Estimated by a model fitted to DFT

[ML-predicted hybrid DFT (HSE06)] tetragonal strontium titanate, complex of B on the Sr site and W on the Ti site (remark: shallow levels aren't counted): charge-state transition level (0/-) under the CBM = 0.09 eV
[estimated DFT (r2SCAN)] Si2N2O [Cmc21], C migration by the interstitial mechanism, orthorhombic, charge -2: migration barrier = 1.9 eV